At the ML-r2SCAN+rVV10 level, a-Hf0.48Y0.31La0.13Si0.08O1.78 (remark: a learned potential made the glass) shows an E_form of -3.74 eV per atom. According to ML-HSE06, F on O's site in Mg2Mo3O8 in P63mc (remark: further charges may be stable) has a transition level ε(+1/0) measured from the VBM of 1.91 eV. At the ML-r2SCAN level, an amorphous SiO2/HfO2 stack with an oxide layer whose cations are 50% lutetium and 50% vanadium at a combined areal density of 10.9×10¹⁴ cm⁻² (remark: a learned potential made the glass; this method failed a lab check; the HfO2 is largely crystalline) shows a threshold voltage shift of -0.120 V. At the ML-r2SCAN level, CrGe2 in P6222 shows a shear modulus μ of 78 GPa. At the ML-r2SCAN+rVV10 with HSE06 band edges level, a film of Pd7Se4 (100) (P21212) on potassium cuprate(III) (110) (Cmcm) (remark: this method failed a lab check) shows a Schottky barrier height for electrons of 0.65 eV. According to ML-r2SCAN+rVV10 with HSE06 band edges, silicon (100) (Fd-3m) covered by cobalt(II,III) oxide (100) (Fd-3m) has a valence-band edge of Co3O4 above that of Si of -1.47 eV. According to ML-HSE06, lead tetraborate in Pmn21 has a high-frequency dielectric constant ε_∞ of 3.60. According to ML-r2SCAN, the amorphous SiO2/HfO2 interface modified by an oxide layer of 75 at.% Th and 25 at.% W on a cation basis (remark: a learned potential made the glass; this method failed a lab check; the HfO2 is largely crystalline) has a threshold voltage shift of -0.311 V. At the ML-r2SCAN level, the (001) surface of Sr2Ag2O3 in P-1 shows a surface energy of 0.63 J/m^2. According to ML-r2SCAN, CuLaGe3 in Cmmm has a plasma energy ħω_p of 3.67 eV. At the ML-HSE06 level, a Mg atom occupying an Er lattice site in CdErCsTe3 in Cmcm (remark: further charges may be stable; 4f levels left out) shows a transition level ε(+1/0) measured from the VBM of 0.18 eV. At the ML model of a dielectric-dependent hybrid with spin–orbit coupling level, the β-AlIn0.25Ga0.75O3/β-Al1.5In0.25Ga0.25O3 heterojunction, pseudomorphic on β-Al0.75Ga1.25O3(010) (remark: this method failed a lab check) shows a conduction-band edge of β-Al1.5In0.25Ga0.25O3 above that of β-AlIn0.25Ga0.75O3 of 0.37 eV. At the ML-RPBE level, a (10-10)-oriented surface of Mg2La in P6/mmm shows a surface energy of 0.71 J/m^2. According to ML-r2SCAN, Au and Ga on each other's sites in La2Au3Ga5 in Ibam (charge: 0) has an antisite pair formation energy (nearby sites) of 0.17 eV. According to ML-r2SCAN with HSE06's shift, amorphous Mg57Ti23Si20 oxide (remark: a learned potential made the glass; this method failed a lab check) has a predicted Tauc gap energy E_T of 4.56 eV. At the ML-r2SCAN level, a (22-1)-oriented surface of In2Se5 in C2/c (from the bulk band edges) shows an IP of 5.73 eV. At the ML-HSE06 level, O on the In site in silver indium oxide in Pna21 (remark: further charges may be stable) shows a transition level ε(0/-1) measured from the VBM of 0.89 eV. At the ML-r2SCAN with HSE06's shift level, a-Al0.48Zr0.4La0.12O1.7 (remark: a learned potential made the glass; this method failed a lab check) shows a predicted Tauc gap energy E_T of 5.47 eV. According to ML-HSE06 with spin–orbit coupling, the Hg0.5625Cd0.4375S/In0.75Ga0.25Sb heterojunction, pseudomorphic on GaAs(001) (remark: this method failed a lab check) has a conduction-band edge of In0.75Ga0.25Sb above that of Hg0.5625Cd0.4375S of 0.71 eV. At the ML-r2SCAN level, a-Na0.53Si0.05As0.29Te0.13 (remark: a learned potential made the glass) shows an ε(0) of 13.5. At the ML-r2SCAN with HSE06 band edges level, interstitial H in BeHgSn2As4 in I-4 (in the growth that favours it most) (remark: further charges may be stable) shows a formation energy with the Fermi level at midgap of 1.39 eV. According to ML-r2SCAN+rVV10, a neutral S vacancy in ThBaS3 in Cmcm (S-rich regime) has an energy of formation of 4.41 eV. At the ML-r2SCAN level, SrMoO6Se in P-1 shows an electron band mass of 4.9 m₀. According to ML-r2SCAN, amorphous SiO2/HfO2 with an oxide layer of 75% Sr and 25% Ta (remark: a learned potential made the glass; this method failed a lab check; the HfO2 is largely crystalline) has a threshold voltage shift of -0.932 V.